Estimated by a model fitted to DFT

4H-carborundum (space group P6_3mc), palladium-silicon pair (Pd_Si–Si_C) by surrogate HSE06 hybrid DFT → binding energy for neutral defects (positive if bound) 1.32 eV
HfO2 (space group Pca21), Cu on Hf's site next to a vacancy of O by estimated HSE06 hybrid DFT (remark: shallow levels aren't counted) → (+1/0) CTL above the VBM 1.49 eV
wurtzite GaN (space group P63mc), Se on N's site next to Y on Ga's site by ML-predicted HSE06 hybrid DFT → binding energy for Fermi level in the middle of the gap (positive if bound) -0.18 eV
elemental silicon, gold-copper pair (Au_Si–Cu_i) by ML-HSE06 hybrid DFT → binding energy for neutral defects (positive if bound) 1.22 eV